Task: estimate the ML-HSE06 hybrid DFT result for NaNO3 in R3c.
Answer: electronic polarisability 4.36 Å³ per formula unit